## Sc16Cr2NiPd5 (space group Pmn21)
ML-r²SCAN results
plasma frequency: 1.3 eV

## Cd2Pd3ZnBi4 (space group P3m1)
ML-r2SCAN+rVV10 results
plasma frequency: 4.2 eV

## Sc8Al3Ga3GePt2 (space group Cm)
ML-r²SCAN results
plasma frequency: 2.1 eV

## VCu2NiSn5 (space group R3m)
ML-r²SCAN results
plasma frequency: 3.5 eV

## MgRh3 (space group P4/mmm)
ML-r²SCAN results
plasma frequency: 6.2 eV

## Ba3Ca2Mg5Ag5N5 (space group R-3m)
ML-r²SCAN results
plasma frequency: 2.8 eV

## Bi2PdSi6 (space group C2/m)
ML-r²SCAN results
plasma frequency: 3.1 eV

## YPd6As4 (space group P-6m2)
ML-r²SCAN results
plasma frequency: 3.3 eV

## Mg3Pd4Au (space group Pmmm)
ML-r²SCAN results
plasma frequency: 5.5 eV

## Pd5AgP2 (space group Immm)
ML-r²SCAN results
plasma frequency: 3.9 eV

## Nb4Mn3Fe (space group Pmmm)
ML-r²SCAN results
plasma frequency: 4.5 eV

## ZrSc9Ti4P5N6 (space group R3)
an ML model of the bands' velocities (r2SCAN, with PBEsol's spin-orbit correction) results
plasma energy in r2SCAN: 2.1 eV

## Ca2Mg2Ga3Ag6Au9 (space group P-4m2)
ML-r²SCAN results
plasma frequency: 5.2 eV

## LaPdGe2Si (space group I4mm)
ML-r²SCAN results
plasma frequency: 4.6 eV

## SnSb4As3 (space group P-3m1)
ML-r²SCAN results
plasma frequency: 1.7 eV

## Zr2CuZn6 (space group P-3m1)
ML-r²SCAN results
plasma frequency: 4.0 eV

## ThCu5In (space group Pnma)
ML-r²SCAN results
plasma frequency: 2.6 eV

## CuSc7S6 (space group R-3)
ML-r²SCAN results
plasma frequency: 2.9 eV

## Ag12GaAs3 (space group Pmmm)
ML-r²SCAN results
plasma frequency: 4.7 eV

## Mg2CoCu9 (space group P4/mmm)
ML-r²SCAN results
plasma frequency: 5.3 eV

## Mg2Mn3 (space group Fdd2)
ML-r²SCAN results
plasma frequency: 2.1 eV

## Dy3NiGe2 (space group Pnma)
ML-r²SCAN results
plasma frequency: 1.6 eV

## Sr14La14InGaSn2 (space group Amm2)
ML-r²SCAN results
plasma frequency: 1.2 eV

## V6Cr5Ge (space group Immm)
ML-r²SCAN results
plasma frequency: 3.4 eV